Estimates, from a fitted model

For each compound: ML-estimated linear thermal expansivity [10⁻⁶/K]; ML-estimated T_m [K]; ML-estimated Debye temperature [kelvin]; ML-estimated formation enthalpy [eV/at.]; ML-estimated volume per atom [Å³]
NaPrO2: 15.1 2021 390 -2.9 15.32
TiSbBr: 19.3 1058 207 -0.9 25.8
V2B50: 6.2 2178 1225 -0.14 7.42
Cr7O8: 8.4 2166 535 -2.1 10.03
Ag2KPO4: 16.2 1117 255 -1.7 14.43
RuNaS2: 14.9 1267 313 -0.79 17.71
Au2N3: 17.2 607 155 0.69 15.92
Cr2SeO6: 6.9 1557 642 -1.7 10.08
SnH2: 24.0 299 191 0.20 16.87
Sn4Ti3Si5: 11.8 1308 414 -0.37 17.96
K7Te3Br18Cl: 38.6 846 139 -1.2 33.7
CdSiSbP: 6.0 1027 270 -0.12 24.8
NiH4: 20.1 527 555 0.09 5.90
dinickel germanide (Ni2Ge): 14.7 1310 339 -0.31 11.61
Rh0.4Pd0.6Si2: 9.7 1326 396 -0.42 15.11
CMgTi2: 8.7 1890 556 -0.54 14.94